TiS2/1L-MoSi2N4 was studied in ML-r2SCAN+rVV10, where its work per unit area to rigidly separate the interface equals 0.29 J m-2.
the yttrium zinc nickel selenide YZn16NiSe [#12] was studied in ML-r2SCAN meta-GGA, where its bulk modulus K equals 93 GPa.
Sm on ZnO(000-1) was studied in ML-r2SCAN meta-GGA, where its energy per unit interface area equals -7.10 J m-2.
The (10-12) surface of LaMgCo2Ge2 [P-3m1] was studied in an ML model of the study of adsorption in HSE06+D4 (starting from r2SCAN+rVV10's structures), where its O* adsorption energy ΔE_ads (hybrid DFT, HSE06+D4) equals -1.49 eV.
the barium thorium arsenide BaThAs2 [#166] was studied in ML-r2SCAN+rVV10, where its m_h* equals 0.53 m0.
Within ML-r2SCAN+U+rVV10, the nickel iron tantalum oxide NiFeTa4O12 [#65] (at 300 K) is found to have a κ_lat without phonon-isotope scattering of 6.7 W/m·K.
Within ML-r2SCAN meta-GGA, a dilute solid solution of gallium in Co [#225] is found to have a heat of solution with respect to the pure elemental solute of -0.52 eV.
O vacancy hopping in Ga14Hg2As6O37 [#10] (ion charge: -2, path: the easiest) was studied in ML-r2SCAN on a learned potential's paths, where its activation barrier for hopping equals 1.23 eV.
Within ML-HSE06 hybrid DFT, amorphous Ge55Sr32Sc13 oxynitride with 21% N (remark: a learned potential made the glass) is found to have a predicted electronic band gap taking tail states into account of 3.87 eV.
the calcium lead sulfide CaPbS2 [#141] (at 300 K) was studied in ML-r2SCAN+rVV10, where its κ_lat without phonon-isotope scattering equals 3.3 W/m·K.
Within ML-r2SCAN and r2SCAN+rVV10, the copper silver molybdenum selenide CuAg3Mo2Se8 [#9] is found to have an ε(0) of 8.7.
Within ML-r2SCAN0, protoenstatite (MgSiO3) is found to have an ε(0) of 6.7.
TiO2-ZrO2-La2O3 glass (molar ratio 53:36.5:10.5) was studied in ML-r2SCAN+rVV10 (remark: a learned potential made the glass), where its energy of formation ΔE_f equals -3.56 eV per atom.
Within ML-r2SCAN+rVV10, P63/mmc Nb2AlC(0001) on Fm-3m ZrN(100) (remark: this method failed a lab check) is found to have an interface separation energy of 2.93 J m-2.
K2Ti21Ge7N8 [P6/mmm] was studied in ML-r2SCAN meta-GGA, where its ħω_p equals 2.38 eV.
Pt6SnSb [P4mm] was studied in ML-r2SCAN meta-GGA, where its bulk modulus K equals 200 GPa.
Within ML-r2SCAN+rVV10, the (100) surface of Ca2InPS2 [Cmc21] is found to have a VBM depth below vacuum of 4.75 eV.
Within ML-r2SCAN meta-GGA, the indium tin silicide In2Sn3Si2 [#63] is found to have a predicted E_g of 0.00 eV.
Within ML-r2SCAN+rVV10, Cd(0001) [P6_3/mmc] grown on ZrRh3(100) [Pm-3m], fit 2 (remark: this method failed a lab check) is found to have an interface separation energy of 3.13 J m-2.
Within ML-r2SCAN meta-GGA, LaY4ScTe6Se3 [#62] (remark: without LO-TO splitting) is found to have a highest Γ-point phonon frequency of 241 cm-1.
Fm-3m Pd(100) on P21/m ZrS3(001) was studied in ML-r2SCAN+rVV10 (remark: this method failed a lab check), where its interface separation energy equals 1.83 J m-2.
The (110) surface plane of ZrNi intermetallic [#63] was studied in ML-r2SCAN meta-GGA, where its electron work function equals 3.65 eV.
C replacing Al (CAl) in Cu2Al2Te3S [#5] was studied in ML-r2SCAN+rVV10 with HSE06 band edges (remark: further charges may be stable), where its E(1+/0) - E_VBM equals 0.51 eV.
amorphous Si71Na12Bi11Ti6 oxide was studied in ML-r2SCAN+rVV10 (remark: a learned potential made the glass), where its density equals 3.02 g/cm^3.